Output of a DFT surrogate for materials that may not exist

Calculations on CdMnSn2O6 [P-1] with ML-r2SCAN yield an ε_s of 12.4.

Calculations on Si0.72Ca0.21Zr0.07OxNy glass (N/(N+O) = 0.29) with ML-r2SCAN+rVV10 (remark: a learned potential made the glass) yield a mass density ρ_m of 2.92 g/cm³.

With ML-r2SCAN+rVV10, we obtain for Hf0.69Y0.31OxNy glass (N/(N+O) = 0.32) (remark: a learned potential made the glass) a Young's modulus of 141 GPa.

With ML-PBEsol, we obtain for the (0001) facet of Zr3Bi2N2 [R-3m, no. 166] a surface formation energy of 0.11 J m⁻².

Calculations on Nb24Zn2Ag3Sn7 [C2/m, no. 12] with ML-r2SCAN yield a plasma energy of 2.18 eV.

Calculations on Sc20Ag9Sn2Pd5 [P-3m1, no. 164] with ML-r2SCAN yield a plasma energy of 2.05 eV.

With ML-r2SCAN+U, we obtain for the (210) facet of Rb4BaCa3Cl12 [Pm-3m, no. 221] (from the bulk band edges) an E_vac − E_VBM of 6.82 eV.

With ML-r2SCANh, we obtain for Ba9Ga6Mo2O24 [P3m1, no. 156] a predicted energy gap of 3.74 eV.

With ML-r2SCAN+rVV10 with HSE06 band edges, we obtain for Au(001) on PbO(001) (litharge structure) an E_c − E_F at the interface of 0.97 eV.

Calculations on the (001) facet of Yb5Pd2 [C2/c, no. 15] with ML-r2SCAN yield a surface formation energy of 0.87 J m⁻².

With ML-r2SCAN+rVV10, we obtain for Si3Ge3P2Cl9F9 [P3m1, no. 156] a formation energy per atom of -1.97 eV atom⁻¹.

Calculations on HgMg2P2 [I-42d, no. 122] with ML-G0W0 with spin-orbit coupling yield a predicted energy gap of 1.62 eV.

Calculations on the potassium tantalate–La0.5Y0.5ScO3 heterointerface, (001) orientation, at the in-plane lattice constant of SrTiO3 with an ML model of a dielectric-dependent hybrid+SOC (remark: this method failed a lab check) yield a CBO (second layer relative to the first layer) of 2.78 eV.

Calculations on terbium vacancy migration in VTb2 [I4_1/amd, no. 141] (path: the easiest) with ML-r2SCAN on a learned potential's paths yield an E_m of 0.54 eV.

With ML-r2SCAN, we obtain for the (001) facet of CsSrAsO4 [P2_1/m, no. 11] an E_vac − E_VBM of 4.82 eV.

With ML-r2SCAN, we obtain for RbUO2(AsO4) [C2/c, no. 15] a G of 16.4 GPa.

With ML-r2SCAN, we obtain for Eu4SiPd2O10 [I4_1/a, no. 88] an electrical resistivity at 300 K of 90 uOhm cm.

Calculations on amorphous As87Ta10La3 oxide with ML-r2SCAN (remark: a learned potential made the glass) yield a predicted electronic gap counting tail states of 3.29 eV.

Calculations on the selenium–germanium heterointerface, (001) orientation, at the in-plane lattice constant of Si with ML-HSE06+SOC (remark: this method failed a lab check) yield a VBO (first layer relative to the second layer) of -0.91 eV.

Calculations on a single V ↔ Zr site swap in ZrV2In4 [I4/mmm, no. 139] (charge: 0) with ML-r2SCAN yield an antisite pair formation energy (nearby sites) of 1.39 eV.

Calculations on Li8ZnHg3B8 [R-3m, no. 166] with ML-r2SCAN+rVV10 yield a G of 41.0 GPa.

With ML-r2SCAN with HSE06 band edges, we obtain for a fluorine-site vacancy in BaGd2Si2O7F2 [P-1, no. 2] (remark: further charges may be stable) a (0/+) CTL above the VBM of 5.24 eV.

With ML-r2SCAN, we obtain for Lu9AlGe5N16 [R-3m, no. 166] a formation energy per atom of -1.28 eV atom⁻¹.

Calculations on the crystalline Zr3AlN4/a-HfSiO4 interface, with 2 interfacial O atoms per nm² with ML-r2SCAN (remark: a learned potential made the glass; this method failed a lab check) yield an effective gate work function φ_m,eff of 3.91 eV.

Calculations on zinc tin phosphide (110) contacted by Pt2Te3(0001) with ML-r2SCAN+rVV10 with HSE06 band edges (remark: this method failed a lab check) yield an E_c − E_F at the interface of 1.01 eV.

With ML-r2SCAN, we obtain for TlHg2InSe4 [C2/m, no. 12] an ε_s of 30.1.

Calculations on germanium-site boron in barium tetragermanate (BaGe4O9) [P321, no. 150] with ML-HSE06 (remark: further charges may be stable) yield a (−/0) CTL above the VBM of 1.46 eV.

With ML-DD-r2SCANH with spin-orbit coupling, we obtain for CdSc2Te4 [R-3m] a predicted energy gap of 1.01 eV.

Calculations on Co6InAl [I4/mmm] with ML-r2SCAN yield a predicted energy gap of 0.00 eV.

With ML-r2SCAN+rVV10, we obtain for Si0.5La0.29B0.17Zr0.04O1.77 glass (remark: a learned potential made the glass) a Young's modulus of 67 GPa.

Calculations on an a-B0.9Si0.1O1.13N0.28/InAlAs2 stack with ML-r2SCAN with hybrid band edges (remark: a learned potential made the glass; this method failed a lab check) yield a CBO (insulator relative to the semiconductor) of 3.61 eV.

Calculations on an indium-site vacancy in Fr5Ca6Al3In4Te16 [I-42m, no. 121] with ML-r2SCAN+rVV10 with HSE06 band edges (remark: further charges may be stable) yield a (−/0) CTL above the VBM of 0.44 eV.